Estimated by a model fitted to DFT

Compound, Space group, Case, Functional, Remark, Result
InGaZnO4, P2/m, "Nb on Ga's site next to Y on Zn's site, an ordered alloy", ML-HSE06, -, binding energy of the neutral pair -0.42 eV
rutile GeO2, -, complex of substitutional Br on the O sublattice and interstitial Co, surrogate HSE06, -, binding energy (positive if they attract) (Br_O(+1) + Co_i(+2) → Br_O–Co_i(+3)) -0.79 eV
monoclinic HfO2, -, "In interstitial, q = +1", ML-HSE06, -, migration barrier 2.2 eV
4H-SiC, P63mc, nearest-neighbour pair of a single Cl atom replacing C and the Ga_C substitutional defect, ML-HSE06, -, binding energy of the neutral pair 2.18 eV
wurtzite GaN, P63mc, Mn_i interstitial beside sodium substituting for gallium, ML-estimated HSE06, shallow levels aren't counted, +1/0 charge-state transition energy above the VBM 1.52 eV
β-Ga2O3, -, "nearest-neighbor pair of an extra, interstitial oxygen atom and arsenic on the gallium site", surrogate HSE06, shallow levels aren't counted, 0/-2 level below the conduction band minimum 0.36 eV